Learned estimates of DFT results for real and hypothetical materials (not first-principles results).

Calculations on amorphous Si67Ga27Ta6 oxide with ML-r²SCAN (remark: a learned potential made the glass) yield a ΔE_form of -2.76 eV per atom.
Calculations on amorphous Si56Zn24Sc20 oxynitride with 27% N with ML-r²SCAN (remark: a learned potential made the glass) yield a ΔE_form of -2.35 eV per atom.